# ML estimates for real and hypothetical materials (not calculations)

We ran ML-r2SCAN+rVV10 on C7H6CdN4S2 (space group P21/c) and found that its estimated band gap is 3.19 eV.

We ran ML-r2SCAN+rVV10 on SiB4P3 (space group P-43m) and found that its estimated band gap is 0.00 eV.